Estimated by a model fitted to DFT

Q: What does ML-HSE06 give for a single Y atom replacing Hf with Re substituting for Hf as its nearest neighbour in monoclinic HfO2?
A: The complex binding energy, Re_Hf(-2) + Y_Hf(-1) → Re_Hf–Y_Hf(-3) is -0.38 eV.